Q: What does ML-r2SCAN+rVV10 and r2SCAN give for AgGaGeTe4 (R32)?
A: The α_h is 0.311.

Q: What does ML-r2SCAN+rVV10 give for Sr2CrSi2NiAs4 (P321, no. 150)?
A: The E(lowest non-FM order) − E(FM) is 0 meV per magnetic atom.